Approximate values: calculated results with some random noise added.

For the As-for-Si substitution at plane 4, site 1 (4-fold coordinated by Si) in wide sample 5 of the a-Ti0.50Si0.50-on-Si contact, the change in electron Schottky barrier height expected from approximate r2SCAN (VASP, relaxed) is -0.45 eV.
For the change in electron Schottky barrier height for the Se-doped a-Ti0.50Si0.50/Si contact (sample 7, dopant on Si site 8 in the film, coordination 8 Ti + 1 Si), the approximate r2SCAN (VASP, relaxed) value is -0.03 eV.
The approximate HSE06 (VASP, unrelaxed, spin orbit: False) functional places the change in electron Schottky barrier height for Sb_Si at the a-Co0.50Si0.50/Si contact (sample 2, plane 2, site 4, neighbours: 1 Co, 4 Si) at -0.41 eV.
Within the approximate r2SCAN (VASP, relaxed) approximation, the change in electron Schottky barrier height for S_Si at the a-Ti0.50Si0.50/Si contact (sample 26, plane 2, site 2, neighbours: 1 Ti, 4 Si) takes the value about -0.15 eV.
